# Values estimated by a neural network for materials that may not exist

Calculations on Ge37Sb16Se47 glass with ML-r²SCAN+rVV10 (remark: a learned potential made the glass) yield a Young's modulus of 28.3 GPa.
Calculations on B0.51Sr0.49O0.563N0.461 glass with ML-r²SCAN+rVV10 (remark: a learned potential made the glass) yield a Young's modulus of 51.5 GPa.
With ML-r²SCAN+rVV10, we obtain for amorphous Zr70Ta16Al12Si2 oxide (remark: a learned potential made the glass) a Young's modulus of 132 GPa.
Calculations on 90.1ZrO2–5.5Al2O3–4.4La2O3 glass (mol%) with ML-r²SCAN+rVV10 (remark: a learned potential made the glass) yield a Young's modulus of 134 GPa.
With ML-r²SCAN+rVV10, we obtain for 38.8In2O3–56.1SnO2–5Ga2O3 glass (mol%) (remark: a learned potential made the glass) a Young's modulus of 117 GPa.
With ML-r²SCAN+rVV10, we obtain for amorphous Ge11Se54S35 (remark: a learned potential made the glass) a Young's modulus of 11.1 GPa.
Calculations on amorphous Hf54In22Sn14Zn10 oxide with ML-r²SCAN+rVV10 (remark: a learned potential made the glass) yield a Young's modulus of 131 GPa.
Calculations on glassy Co71B15P14 with ML-r²SCAN (remark: a learned potential made the glass; the modulus is about 15% above a fully relaxed glass's) yield a Young's modulus of 176 GPa.